We used a machine-learned model to estimate what the named method would give for every value below; these are not calculations or measurements. Some random noise has been added.

Surrogate HSE06 incremental interstitial binding energy for a complex of one vacancy and two B on adjoining lattice sites in Ge with a single B interstitial attached (remark: all defects neutral): about 5.5 eV.
[surrogate HSE06] The pair stabilization energy (energy saved by combining two neutral defects into a neutral complex) for an interstitial Nb atom adjacent to a single vanadium interstitial in monoclinic HfO2 is about 0.8 eV.
According to surrogate r2SCAN, the relaxed film-substrate work of separation for the V(110)/Zr-ended Zr2SnC(0001) (211 MAX structure) boundary decorated with N at a dose of 2.0e14 cm^-2 (remark: not checked against measurements) equals about 3.9 J/m².
What does surrogate r2SCAN give for the work of separation (relaxed, with the impurity staying on whichever surface gives the lower energy) of HfSi(210) (FeB structure) coated with Sn(100), with 6.6e14 atoms/cm² of Mn at the boundary (remark: not checked against measurements)? about 2.5 J/m2.
